Surrogate-model predictions

compound & symmetry & case & functional & pair binding energy (P_In(+1) + Ta_In(+1) → P_In–Ta_In(+2)) [eV] \\
\hline
zinc-blende InP & F-43m & P on the In sublattice with the Ta_In substitutional defect as its nearest neighbour & ML-predicted HSE06 & 0.38 \\